# Approximate values from a learned model for real and hypothetical materials

With ML-r²SCAN+rVV10, we obtain for a-Ga–C–N–H (4 at.% Ga, 69 at.% C, 6 at.% N and 21 at.% H, 2.161 g/cc) (remark: a learned potential made the glass) a ΔE_form of 0.24 eV per atom.